Machine-learning estimates, not calculations

| formula | symmetry | case | theory | remark | result |
|---|---|---|---|---|---|
| monoclinic ZrO2 | - | Cu at an interstitial site immediately neighbouring substitutional Y on the Zr site | surrogate HSE06 | - | binding energy with the Fermi level at the conduction band's bottom 0.05 eV |
| zinc-blende InP | - | As substituting for In directly beside Lu substituting for In | ML-estimated HSE06 | shallow levels aren't counted | +2/+1 charge-state transition energy above the VBM 0.58 eV |
| HfSiO4 | I41/amd | tungsten on the silicon site next to interstitial copper | ML-estimated HSE06 | - | binding energy (positive if they attract) (W_Si(-2) + Cu_i(-1) → W_Si–Cu_i(-3)) 1.23 eV |
| silicon | - | Fe_i-Ni_i pair | ML-HSE06 | - | binding energy evaluated at mid-gap 0.18 eV |
| InGaZnO4 | P2/m | Hf substituting for Zn paired with La replacing an In atom, an ordered alloy | estimated HSE06 | - | binding energy (positive if they attract) (Hf_Zn(+2) + La_In(0) → Hf_Zn–La_In(+2)) 0.14 eV |
| monoclinic HfO2 | - | O monovacancy adjacent to As occupying one O site | ML-HSE06 | shallow levels aren't counted | charge transition level (+1/0) below the conduction band minimum 1.39 eV |
| HfZrO4 | Pc | O_i interstitial beside a Sc atom occupying a Hf site, an ordered alloy | surrogate HSE06 | - | fixed-charge binding energy for Sc_Hf(0) + O_i(+2) → Sc_Hf–O_i(+2) 0.73 eV |
| wurtzite GaN | - | Mo on the Ga site paired with Si on the Ga site | ML-estimated HSE06 | - | equilibrium binding energy at mid-gap -0.36 eV |
| periclase (MgO) | - | Hf on Mg's site next to interstitial H | ML-estimated HSE06 | shallow levels aren't counted | position of the +1/0 level above the VBM 5.91 eV |
| germanium | - | complex of interstitial Cu and an extra, interstitial H atom | estimated HSE06 | - | binding energy of the 0 complex 1 eV |
| 4H-SiC | P63mc | F on C's site next to Ge on C's site | ML-HSE06 | - | neutral binding energy 1.12 eV |
| sinoite (Si2N2O) | - | single La atom replacing Si in the first coordination shell of Mo occupying one Si site | ML-estimated HSE06 | - | binding energy at E_F = the valence band's top -0.19 eV |
| beta-Si3N4 | - | B on Si's site next to Na on Si's site | ML-HSE06 | - | binding energy for E_F pinned at the conduction band's bottom -1.33 eV |
| rutile (TiO2) | - | Sc on Ti's site next to Y on Ti's site | surrogate HSE06 | - | fixed-charge binding energy (q = 0) 0.41 eV |
| ZnO | - | Fe in interstitial configuration with charge +2, wurtzite | estimated HSE06 | - | migration barrier 0.89 eV |
| rutile SnO2 | - | Be at an interstitial site as a nearest neighbour of Be at an interstitial site | estimated HSE06 | shallow levels aren't counted | +4/+2 level relative to the VBM 2.42 eV |